Machine-learning estimates, not calculations

According to ML-estimated r²SCAN+rVV10, ZrPtGe (101) [Pnma] on a BiOBr (001) [P4/nmm] substrate (remark: this method failed a lab check: work of separation) has an interface separation energy of 0.63 J m-2.